Calculated results with some random noise added

Al on Si's site next to Ga on Si's site in diamond cubic Si in Fd-3m was studied in approximate HSE06, where its binding energy (positive if they attract) (Fermi level at mid-gap) equals -0.18 eV.

Within approximate HSE06, a H interstitial defect next to Be replacing Si in 4H-SiC in P6$_3$mc is found to have a binding energy (positive if they attract) (Fermi level at the conduction band's bottom) of 0.29 eV.

Si on Hf's site next to interstitial O in monoclinic HfO2 in P21/c was studied in approximate HSE06 (remark: some electrons of Si_Hf–O_i(-4) may be the host's own; Si_Hf–O_i(-4) may not be converged; some electrons of Si_Hf(-2) may be the host's own), where its binding energy (positive if they attract) (Si_Hf(-2) + O_i(-2) → Si_Hf–O_i(-4)) equals -0.15 eV.

Within approximate HSE06, N replacing O next to C replacing O in quartz (SiO$_2$) in P3$_2$21 (remark: C_O–N_O(+3) may not be converged; the host may rearrange around C_O–N_O(+3)) is found to have a binding energy (positive if they attract) (C_O(+2) + N_O(+1) → C_O–N_O(+3)) of 3.04 eV.

Within approximate HSE06, Hf replacing Al next to Ga replacing Al in alpha-Al$_2$O$_3$ is found to have a binding energy (positive if they attract) (between neutral defects) of 0.42 eV.